Estimates from a network trained on simulations for known or invented materials:

With ML-r2SCAN, we obtain for triclinic O9 P3 Ru1 (space group P-1) (T/K = 300) a median lifetime (heat carriers) of 13 ps.
Calculations on PtPTe (space group Pbca) (at 300 K) with ML-r2SCAN yield a median lifetime (heat carriers) of 43 ps.
With ML-r2SCAN, we obtain for monoclinic O3 P1 Sc1 (space group C2/c) (T/K = 300) a median lifetime (heat carriers) of 7 ps.
Calculations on monoclinic Bi1 O3 Y3 (space group C2/m) (T/K = 300) with ML-r2SCAN yield a median lifetime (heat carriers) of 8 ps.
Calculations on rhombohedral ordered CdTe₀.₅Se₀.₅ (space group R3m) (T/K = 300) with ML-r²SCAN+rVV10 yield a median lifetime (heat carriers) of 47 ps.
With ML-r2SCAN, we obtain for orthorhombic Nb2 O6 Ra1 (space group C222₁) (T/K = 300) a median lifetime (heat carriers) of 6 ps.
With ML-r2SCAN, we obtain for orthorhombic As1 Gd1 O3 (space group Cmcm) (T/K = 300) a median lifetime (heat carriers) of 13 ps.
Calculations on tetragonal Co2 Na1 O4 (space group I4₁/amd) (T/K = 300) with ML-r²SCAN+U yield a median lifetime (heat carriers) of 7 ps.
Calculations on SrYLiSe2O (space group Cmcm) (at 300 K) with ML-r2SCAN yield a median lifetime (heat carriers) of 8 ps.
Calculations on tetragonal B1 P1 (space group P4₂/mnm) (T/K = 300) with ML-r2SCAN yield a median lifetime (heat carriers) of 60 ps.
Calculations on K3Rb3Cr4Ag2O16 (space group P-1) (at 300 K) with ML-r2SCAN yield a median lifetime (heat carriers) of 3.1 ps.
Calculations on tetragonal Co2 La2 O3 Se2 (space group I4/mmm) (T/K = 300) with ML-r2SCAN yield a median lifetime (heat carriers) of 3.9 ps.
Calculations on cubic Au1 K1 (space group Fm-3m) (T/K = 300) with ML-r2SCAN yield a median lifetime (heat carriers) of 7 ps.
With ML-r²SCAN+U, we obtain for MnIn2TeO8 (space group Cmmm) (at 300 K) a median lifetime (heat carriers) of 14 ps.
With ML-r2SCAN, we obtain for rhombohedral Al1 As1 Be4 Se4 (space group R3m) (T/K = 300) a median lifetime (heat carriers) of 59 ps.
Calculations on Lu4TiO8 (space group Pnma) (at 300 K) with ML-r2SCAN yield a median lifetime (heat carriers) of 20 ps.
Calculations on trigonal Se1 Te1 W1 (space group P-3m1) (T/K = 300) with ML-r²SCAN+rVV10 yield a median lifetime (heat carriers) of 45 ps.
With ML-r2SCAN, we obtain for CdHgAsP2Se (space group C2/c) (at 300 K) a median lifetime (heat carriers) of 14 ps.
With ML-r2SCAN, we obtain for tetragonal O8 P2 Zn3 (space group P-4n2) (T/K = 300) a median lifetime (heat carriers) of 8 ps.
With ML-r²SCAN+rVV10, we obtain for monoclinic Bi2 Mg2 P2 Se3 Te5 (space group P2₁) (T/K = 300) a median lifetime (heat carriers) of 15 ps.
With ML-r²SCAN+U, we obtain for monoclinic Mg1 O12 Ru2 Sr6 (space group Cm) (T/K = 300) a median lifetime (heat carriers) of 9 ps.
With ML-r2SCAN, we obtain for orthorhombic F3 K1 Zn1 (space group Pnma) (T/K = 300) a median lifetime (heat carriers) of 2.5 ps.
Calculations on tetragonal Ga4 Ge1 Sb2 Te1 (space group I-42m) (T/K = 300) with ML-r²SCAN+rVV10 yield a median lifetime (heat carriers) of 63 ps.
Calculations on orthorhombic Cu1 N1 O1 Si1 (space group Fdd2) (T/K = 300) with ML-r2SCAN yield a median lifetime (heat carriers) of 10 ps.